Rough figures, taken from calculations and perturbed at random

Calculations on a nearest-neighbor pair of sulfur at a nitrogen site and oxygen at a nitrogen site in wurtzite AlN [P63mc] with approximate HSE06 (remark: at or just beyond a band edge in HSE06) yield a thermodynamic 0/-1 level above the valence band of 5.25 eV.
Calculations on a F_O substitution next to Si at an Y site in cubic Y2O3 [Ia-3] with approximate HSE06 yield a thermodynamic +2/0 level above the valence band of 4.72 eV.
Calculations on Si substituting for Al paired with interstitial O in α-Al2O3 [R-3c] with approximate HSE06 yield a position of the +1/-1 level above the VBM of 4.28 eV.
With approximate HSE06, we obtain for a complex of substitutional gold on the silicon sublattice and substitutional phosphorus on the silicon sublattice in diamond cubic Si [Fd-3m] (remark: at or just beyond a band edge in HSE06) a location of ε(-1/-2) above the valence band edge of 1 eV.
With approximate HSE06, we obtain for a Mg_Sc substitution beside an Al_Sc substitution in C-type Sc2O3 (remark: the host may rearrange around Al_Sc–Mg_Sc(+1)) a (+1/0) level measured from the valence band maximum of 0.82 eV.
Calculations on the B_Be-Li_Be complex in alpha-BeO with approximate HSE06 (remark: some electrons of B_Be–Li_Be(-4) may be the host's own; B_Be–Li_Be(-4) may not be converged) yield a transition level above valence band (-2/-4) of 8.66 eV.
With approximate HSE06, we obtain for Sc on the Si site next to interstitial F in 4H-SiC [P63mc] a thermodynamic +1/0 level above the valence band of 0.48 eV.
With approximate HSE06, we obtain for a single B atom replacing C directly beside B on the C sublattice in C [Fd-3m] a transition level above valence band (-1/-2) of 2.37 eV.
Calculations on the 1NN complex of an empty Ga lattice site with substitutional Zn on the Ga site in zinc-blende GaP [F-43m] with approximate HSE06 (remark: Zn_Ga–v_Ga can rearrange into a lower defect) yield a -3/-4 thermodynamic level (from VBM) of 1.65 eV.
Calculations on phosphorus at a silicon site paired with titanium at a hafnium site in hafnon, HfSiO4 with approximate HSE06 yield a transition level above valence band (+1/0) of 3.33 eV.
Calculations on the Si_La substitutional defect in the first coordination shell of substitutional Sr on the La site in hexagonal La2O3 with approximate HSE06 yield a location of ε(0/-2) above the valence band edge of 4.62 eV.
Calculations on an extra H atom between lattice sites in the first coordination shell of the S-on-Ge substitution in diamond-cubic Ge [Fd-3m] with approximate HSE06 (remark: at or just beyond a band edge in HSE06) yield a transition level above valence band (+1/-1) of 0.4 eV.
With approximate HSE06, we obtain for an empty Ga lattice site next to a single H interstitial in wurtzite GaN a location of ε(-1/-2) above the valence band edge of 1.96 eV.
With approximate HSE06, we obtain for N substituting for O in β-Ga2O3 a thermodynamic 0/-1 level above the valence band of 2.77 eV.
With approximate HSE06, we obtain for the first-neighbour pair formed by a single Ge vacancy and the P_Ge substitutional defect in quartz-type GeO2 (remark: the host may rearrange around P_Ge–v_Ge(+1); the host may rearrange around P_Ge–v_Ge(0); P_Ge–v_Ge can rearrange into a lower defect) a ε(+1/0) above the valence band maximum of 2.91 eV.
With approximate HSE06, we obtain for the Nb_Hf substitutional defect as a nearest neighbour of the Hf vacancy in monoclinic HfO2 (remark: Nb_Hf–v_Hf(-4) may not be converged; Nb_Hf–v_Hf can rearrange into a lower defect) a (-3/-4) level measured from the valence band maximum of 4.56 eV.
Calculations on a complex of Ti on the Si sublattice and a vacant N site at nearest-neighbour separation in β-Si3N4 with approximate HSE06 yield a position of the +1/0 level above the VBM of 1.98 eV.
With approximate HSE06, we obtain for a single Ga atom replacing Si immediately neighbouring one Sn atom in place of a host Si atom in α-quartz SiO2 (remark: the host may rearrange around Ga_Si–Sn_Si(+1)) a transition level above valence band (+1/0) of 0.44 eV.
Calculations on copper at a gallium site in zinc-blende GaAs [F-43m] with approximate HSE06 yield a ε(-1/-2) − E_V of 0.36 eV.
Calculations on Mg substituting for Ti next to a H interstitial in anatase TiO2 with approximate HSE06 (remark: the host may rearrange around Mg_Ti–H_i(+1)) yield a ε(+1/-1) above the valence band maximum of 0.92 eV.
With approximate HSE06, we obtain for F on O's site next to Ti on Hf's site in HfZrO4 [Pc] (an ordered alloy) a E(+1/0) − E_VBM of 3.57 eV.
Calculations on Na in place of one Mg atom paired with Ti substituting for Mg in rock-salt MgO with approximate HSE06 yield a +1/0 level, VBM-referenced of 3.68 eV.
With approximate HSE06, we obtain for a nearest-neighbor pair of a V_Sr vacancy and a vacant strontium site in tetragonal SrTiO3 (remark: sensitive to the host's soft mode; the perfect host can distort, which the reference lacks; the host may rearrange around v_Sr–v_Sr(0); the host may rearrange around v_Sr–v_Sr(-1)) a thermodynamic 0/-1 level above the valence band of 0.45 eV.